Surrogate-model predictions

At the ML-estimated HSE06 level, the 1NN complex of substitutional Y on the Zr site with a single Sr atom replacing Si in zircon (ZrSiO4) (remark: shallow levels aren't counted) shows an energy of the +2/+1 transition below the conduction band bottom of 6.41 eV.
At the ML-HSE06 level, the C_Y-Hf_Y pair in bixbyite Y2O3 (remark: shallow levels aren't counted) shows a transition level for +2/0 relative to the VBM of 3.89 eV.
According to estimated HSE06, a nearest-neighbor pair of magnesium on the titanium site and lithium replacing a titanium atom in tetragonal SrTiO3 [I4/mcm] (remark: shallow levels aren't counted) has a -1/-3 charge-state transition energy above the VBM of 0.97 eV.
According to ML-r2SCAN, substitutional Ti on the Si sublattice diffusing with a Si vacancy in fluorite-type CoSi2 has a diffusion barrier of 1.91 eV.